Estimates for ideal, clean interfaces

cubic RhSi(100)/tetragonal Nb3Si(100) interface by surrogate r²SCAN+rVV10 => work per unit area to separate the interface into two free surfaces 3.7 J/m^2
I4/mcm Nb5Ge3(110) on I4/mmm Hf3Te2(001) by surrogate r²SCAN+rVV10 => work per unit area to separate the interface into two free surfaces 1.23 J/m^2
body-centered cubic Nb(100)/tetragonal Ba3SiO5(001) interface by surrogate r²SCAN+rVV10 (remark: this method failed a lab check: work of separation) => work per unit area to separate the interface into two free surfaces 1.42 J/m^2
tetragonal Ta2Ni(110)/tetragonal Ta2B(211) interface by surrogate r²SCAN+rVV10 => work per unit area to separate the interface into two free surfaces 5.4 J/m^2